Surrogate-model predictions

Al(111)/YAlO3(010) by ML-estimated r2SCAN+rVV10 (remark: this method failed a lab check: a work of adhesion's change between two substrates) → reversible work per unit area to separate the interface into two free surfaces 1.98 J/m^2
cubic Pb(100) on top of tetragonal YSi2(001) by ML-estimated r2SCAN+rVV10 → work per unit area to separate the interface into two free surfaces 1.07 J/m^2
Li(110)/YB6(111) by ML-estimated r2SCAN+rVV10 (remark: this method has passed no lab check, and failed one on pairs that react) → reversible work per unit area to separate the interface into two free surfaces 1.45 J/m^2
cubic Ni3Si(110) on top of tetragonal NbAs(101) by ML-estimated r2SCAN+rVV10 → work per unit area to separate the interface into two free surfaces 3.62 J/m^2
hexagonal Ta5N6(0001) on top of hexagonal NbGe2(0001) by ML-estimated r2SCAN+rVV10 → work per unit area to separate the interface into two free surfaces 3.09 J/m^2
hexagonal La(0001) on top of orthorhombic NbB(010) by ML-estimated r2SCAN+rVV10 → work per unit area to separate the interface into two free surfaces 3.06 J/m^2
tetragonal ZrH2(112) on top of cubic CaF2(111) by ML-estimated r2SCAN+rVV10 (remark: this method failed a lab check: work of separation) → work per unit area to separate the interface into two free surfaces 1.15 J/m^2
orthorhombic ZrSi2(001) on top of tetragonal MnIr(110) by ML-estimated r2SCAN+rVV10 → work per unit area to separate the interface into two free surfaces 3.92 J/m^2
cubic MgAl2O4(110) on top of cubic Li2S(110) by ML-estimated r2SCAN+rVV10 → work per unit area to separate the interface into two free surfaces 1.28 J/m^2
hexagonal YInO3(10-10) on top of cubic CdSe(100) by ML-estimated r2SCAN+rVV10 → work per unit area to separate the interface into two free surfaces 1.1 J/m^2
hexagonal MoP(10-10) on top of cubic Yb(111) by ML-estimated r2SCAN+rVV10 → work per unit area to separate the interface into two free surfaces 3.14 J/m^2
cubic Ti3AlN(111) on top of rhombohedral CuInO2(01-12) by ML-estimated r2SCAN+rVV10 (remark: this method failed a lab check: work of separation) → work per unit area to separate the interface into two free surfaces 3.24 J/m^2